compound & method & work per unit area to rigidly separate the interface [J/m2] \\
\hline
1L PtSe2/NbN(100) & ML-r²SCAN+rVV10 & 1.5 \\